Estimates, from a fitted model

For each compound: ML-estimated band gap energy [electron volts]; ML-estimated formation enthalpy [eV/atom]; ML-estimated volume per atom [Å³]
ClNa5O6 4.59 -1.36 12.61
P-3m1 Sn2Pd3O8 1.37 -1.15 11.80
Yb₂CdO₄ 4.11 -3.03 13.79
SmCu₄B₃O₁₀ 2.47 -2.04 10.80
Tl4CuAs2S2I8 1.47 -0.37 34.1
Ba₃(BO₃)Sb 2.12 -2.50 23.9
Ba₃MgTe₄ 2.63 -1.77 38.1
Rb₂ZrH₆ 4.21 -0.41 15.80
ZrP2S7 2.23 -0.77 24.4
Ga2FeSe0.12S3.88 1.78 -0.84 20.2
CsGdSe₂ 3.07 -1.98 32.8
C₃H₆As₄K₆ 2.48 -0.24 22.5
Ag₃NbSe₄ 2.05 -0.45 27.5
Mg₂Zn₀.₃Cd₂.₇Se₅ 2.63 -1.01 26.8
Rb2Sn(AsO3)2 3.81 -1.78 16.79
AgAlHfS₄ 2.13 -1.30 21.1
Ga₀.₀₁In₀.₉₉P 1.39 -0.36 25.3
BaSnTe2 0.88 -1.12 36.7
Sr₂V₆Cu₃O₂₀ 1.84 -2.28 13.60
Li₅PO₅ 7.62 -2.57 9.20
P-1 Ag2Bi2O3Cl2 2.26 -0.98 18.92
Bi₀.₀₄S₀.₀₆Pb₀.₉₃₁Zn₀.₀₄₉Se₀.₉₈ 0.41 -0.48 28.4
KScCuSe₃ 1.00 -1.30 23.7
Pr₁.₈Nd₀.₂Sn₂O₇ 4.33 -2.87 13.47